Machine-learning estimates, not calculations

Si, complex of a Pd substitutional and a Ga substitutional
functional: ML-HSE
remark: shallow levels aren't counted
charge-state transition level (+/0) referenced to the VBM: 0.45 eV

monoclinic HfO2 in P21/c, no. 14, complex of an interstitial Mn atom and Zr on the Hf site
functional: estimated HSE
pair binding energy (Zr_Hf^0 + Mn_i^4+ -> (Zr_Hf-Mn_i)^4+, energy cost of separating the pair): 0.06 eV

4H-CSi, complex of an interstitial Co atom and antisite C on the Si sublattice
functional: ML-HSE
remark: shallow levels aren't counted
charge-state transition level (2+/+) referenced to the VBM: 1.11 eV